ML estimates for possibly hypothetical materials (not first-principles results):

Compound, Symmetry, Functional, Result
tetragonal GaNi6Fe, "P4/mmm, no. 123", ML-r²SCAN, ω_p 5.1 eV
Pt2AsSe4, P-42m, ML-r²SCAN, ω_p 3.2 eV
tetragonal Au5Pd4Sm, "P4/m, no. 83", ML-r²SCAN, ω_p 3.9 eV
monoclinic TiRuMg2Sr, "C2/m, no. 12", ML-r²SCAN, ω_p 2.7 eV
monoclinic Cu2Sc5, "C2/c, no. 15", ML-r²SCAN, ω_p 1.4 eV
trigonal Ga4Zn8CN3, "P-3m1, no. 164", ML-r²SCAN, ω_p 4.7 eV
orthorhombic Au13PbBiCa3, "Immm, no. 71", ML-r²SCAN, ω_p 4.1 eV
hexagonal Pt10Ag3Cs3, "P6_3/mcm, no. 193", ML-r²SCAN, ω_p 3.0 eV
triclinic Pr10B4Br15, "P-1, no. 2", ML-r2SCAN+rVV10, ω_p 0.9 eV
rhombohedral WTiCaNiO6, "R3, no. 146", "ML-r2SCAN+rVV10, from the Fermi surface", mean plasma energy ħω_p 1.6 eV
tetragonal PtTi2Si2, "P4/mbm, no. 127", ML-r²SCAN, ω_p 2.1 eV
orthorhombic SrSi, "Immm, no. 71", ML-r²SCAN, ω_p 2.1 eV
cubic AgPdGa2Ba6, "Im-3m, no. 229", ML-r²SCAN, ω_p 2.3 eV
Te3InSb, Fmmm, ML-r2SCAN+rVV10, ω_p 1.1 eV
rhombohedral BiSm2Sb, "R-3m, no. 166", ML-r²SCAN, ω_p 2.1 eV
tetragonal Ir5Al4Nb4, "I4/m, no. 87", ML-r²SCAN, ω_p 2.8 eV